# Properties predicted by machine learning for possibly hypothetical materials (not simulated directly)

Calculations on Zn(0001) deposited on PtCoO2(01−12) (delafossite structure) with ML-r2SCAN+rVV10 (remark: this method failed a lab check) yield a W_sep of 1.6 J m-2.
Calculations on CuAu(101) deposited on Ti-ended Ti2AlN(0001) (211 MAX structure) with ML-r2SCAN+rVV10 (remark: this method failed a lab check) yield a W_sep of 4.3 J m-2.
Calculations on Al(001) deposited on V2O5(001) (shcherbinaite structure) with ML-r2SCAN+rVV10 (remark: this method failed a lab check) yield a W_sep of 2.4 J m-2.
With ML-r2SCAN+rVV10, we obtain for Os(0001) deposited on NaF(001) (rock salt structure) (remark: this method failed a lab check) a W_sep of 0.4 J m-2.